Machine-learning estimates, not calculations

{"compound": "Nb3B2(111)/Ti3InN(110)", "method": "ML-r2SCAN+rVV10", "work of separation [J/m²]": 4.7}
{"compound": "RuAl(100)/BaCu2Se2(001)", "method": "ML-r2SCAN+rVV10", "remark": "this method failed a lab check: work of separation", "work of separation [J/m²]": 3.2}
{"compound": "Fm-3m MgS(100) on I-42m Cu2HgGeS4(110)", "method": "ML-r2SCAN+rVV10", "work of separation [J/m²]": 0.4}
{"compound": "HoMg(110)/hexagonal NbN(10-11)", "method": "ML-r2SCAN+rVV10", "work of separation [J/m²]": 3}
{"compound": "Cu(111)/Na3P(0001)", "method": "ML-r2SCAN+rVV10", "remark": "this method failed a lab check: work of separation", "work of separation [J/m²]": 1}
{"compound": "Cu3Au(110)/Co2Si(100)", "method": "ML-r2SCAN+rVV10", "work of separation [J/m²]": 3.9}
{"compound": "Au(110)/LaRh(010)", "method": "ML-r2SCAN+rVV10", "work of separation [J/m²]": 2.9}
{"compound": "Pnma Sb2S3(100) on Pm-3m LaAlO3(110)", "method": "ML-r2SCAN+rVV10", "work of separation [J/m²]": 0.7}
{"compound": "Cmc21 Bi2SiO5(100) on P21 HfZrO4(10-2) [ferroelectric hafnia (210)]", "method": "ML-r2SCAN+rVV10", "work of separation [J/m²]": 1.9}
{"compound": "YGe(111)/TiS2(0001)", "method": "ML-r2SCAN+rVV10", "remark": "this method failed a lab check: work of separation", "work of separation [J/m²]": 1.3}
{"compound": "P21/m MoTe2(001) on P213 CoSi(111)", "method": "ML-r2SCAN+rVV10", "work of separation [J/m²]": 1.9}
{"compound": "I4/mmm K2MgH4(001) on Pnma SrSnO3(010)", "method": "ML-r2SCAN+rVV10", "work of separation [J/m²]": 1.9}
{"compound": "Cu(110)/PbO(100)", "method": "ML-r2SCAN+rVV10", "remark": "this method failed a lab check: work of separation", "work of separation [J/m²]": 0.9}
{"compound": "Mo(110)/ZrSiO4(100)", "method": "ML-r2SCAN+rVV10", "remark": "this method failed a lab check: work of separation", "work of separation [J/m²]": 1.4}
{"compound": "YAg(110)/cubic C(100)", "method": "ML-r2SCAN+rVV10", "remark": "this method failed a lab check: work of separation", "work of separation [J/m²]": 3.1}
{"compound": "ScSb(100)/hexagonal CdS(10-10)", "method": "ML-r2SCAN+rVV10", "remark": "this method failed a lab check: work of separation", "work of separation [J/m²]": 0.7}